RT ML-estimated hardness of CsTcO4: 150 HV
For comparison, Ta0.46Mn2.54 has an ML-estimated characteristic Debye temperature of 370 K.
In the case of TaNb$_{3}$N$_{4.6}$O$_{0.48}$, the room-temperature ML-estimated enthalpy of formation from the elements is -1.43 eV per atom.
The accepted ML-estimated thermal conductivity k of GdHW$_{2}$O$_{8}$ is 3.72 W/(m K).